Learned estimates of DFT results for real and hypothetical materials (not simulated directly).

Crystal & Space group & Method & Elastic constant (C13) [GPa] \\
\hline
monoclinic VMnSi4 & C2/m & ML-r2SCAN & 83 \\
Cs3InO3 & P-1 & ML-r2SCAN+U & 23 \\
trigonal K3Mg2PPt6Se10 & P3 & ML-r2SCAN & 23 \\
tetragonal SbSTe3 & P4/mnc & ML-r2SCAN+rVV10 & 19 \\
tetragonal CaAu3In4 & P4/mmm & ML-r2SCAN & 62 \\
tetragonal Y3Fe4Ni2Ge6 & I4/mmm & ML-r2SCAN & 74 \\
orthorhombic Rh5BiZn6 & Immm & ML-r2SCAN & 122 \\
monoclinic Ti3PdPt8Au4 & Pm & ML-r2SCAN & 170 \\
tetragonal Nb4TeAl5 & P4/mmm & ML-r2SCAN & 73 \\
HfCr3C2Se2 & P3m1 & ML-r2SCAN & 66 \\
triclinic LiC5H3O2N4·2H2O & P1 & ML-r2SCAN+rVV10 & 20 \\
orthorhombic CaNi2O3(O2) & Pmmn & ML-r2SCAN+U & 49 \\
orthorhombic Y3CS2 & Fddd & ML-r2SCAN & 58 \\
tetragonal HfMg2Pt & I-4m2 & ML-r2SCAN & 80 \\
monoclinic Ru2RhGa2 & C2/m & ML-r2SCAN & 153 \\
orthorhombic La2PdAg2 & Amm2 & ML-r2SCAN & 51 \\